A fitted model's guesses for known or invented materials (not simulated directly)

Task: estimate the ML-r2SCAN+rVV10 result for ordered Sr14CaH9N2O8S [P-1, triclinic].
Answer: universal anisotropy index A^U 0.179

Task: estimate the ML-r²SCAN result for Ni3Sb8Se4S [P1, triclinic].
Answer: universal anisotropy index A^U 0.66

Task: estimate the ML-r²SCAN result for TaNi4Au [F-43m].
Answer: universal anisotropy index A^U 0.059

Q: What does ML-r²SCAN give for NbLi3Ga [Cmcm, orthorhombic]?
A: The universal anisotropy index A^U is 2.57.

Task: estimate the ML-r²SCAN result for Pd2MnGa [P4/mmm, tetragonal].
Answer: universal anisotropy index A^U 2.00

Q: What does ML-r²SCAN give for LuAgSe2 [P2_12_12_1, orthorhombic]?
A: The universal anisotropy index A^U is 0.264.

Q: What does ML-r²SCAN give for TiNb2O7 [Pa-3, cubic]?
A: The universal anisotropy index A^U is 0.63.

Q: What does ML-r²SCAN give for La3Pt2Ni4 [C2/m, monoclinic]?
A: The universal anisotropy index A^U is 0.85.

Q: What does ML-r2SCAN+rVV10 give for La8SnSb3Se4 [R-3m, rhombohedral]?
A: The universal anisotropy index A^U is 1.81.

Q: What does ML-r²SCAN give for FeCuTaAs [P4/nmm, tetragonal]?
A: The universal anisotropy index A^U is 0.99.

Task: estimate the ML-r²SCAN result for MoPt3Ga2 [P4/mmm].
Answer: universal anisotropy index A^U 0.58

Task: estimate the ML-r²SCAN result for MgZn16 [Cmcm, orthorhombic].
Answer: universal anisotropy index A^U 0.51